Estimates from a network trained on simulations for materials that may not exist (not calculations):

crystal; symmetry; method; electron band mass [m₀]
K2TcI4Br2; Pnma, no. 62; ML-r2SCAN+rVV10; 4
Y2Ag3GeBr7Cl4; I-4, no. 82; ML-r2SCAN+rVV10; 1.4
Rb5InMo4O16; Cmmm, no. 65; ML-r²SCAN; 8
BaMgVF6; C2, no. 5; ML-r2SCAN+U; 0.6